# Values estimated by a neural network

Formula	Symmetry	Functional	Optical dielectric constant
Pb2MgWO6	P4/m	ML-r²SCAN	5.5